According to ML-HSE06, C replacing As (C_As) in BeSnAsP (space group I212121) (remark: further charges may be stable) has an E(0/−) - E_VBM of 0.02 eV.
At the ML-r²SCAN and r²SCAN+rVV10 level, NaLaSiS4 (space group P21) shows a static k value of 11.8.
At the ML-r²SCAN level, palladium containing dissolved germanium at 550 kelvin shows a segregation free energy at grain boundaries (ΔF_seg) of -0.61 eV.
At the ML-r²SCAN level, Na2BeMo6Se8 (space group P21) shows a bulk modulus B0 of 42.6 GPa.
At the ML-r²SCAN level, Zn3Co6Cu10Ni6Sn6 (space group Im-3m) shows a bare plasma frequency ωpl of 3.50 eV.
At the ML-r²SCAN level, the (110) surface of BaIrP (space group P213) shows a surface energy of 0.88 J/m².
At the ML-r²SCAN level, InAs(100) with a Ni5Ga3 overlayer shows an interfacial energy σ of 1.01 J/m².
At the ML-r²SCAN level, Y8MgPt2Al (space group Imm2) shows a bare plasma frequency ωpl of 1.71 eV.
At the ML-r²SCAN level, PtSi15Te8Se8 (space group P1) shows an E_f of -0.11 eV/atom.
According to ML-HSE06, Ca5MnO6 (space group C2/m) has an optical dielectric constant of 3.51.
According to ML-r²SCAN, PtGeO4 (space group Cmmm) has an E_f of -1.19 eV/atom.
At the ML-r²SCAN+U+rVV10 level, LuAgS3 (space group Pbcm) shows a G-modulus of 26.7 GPa.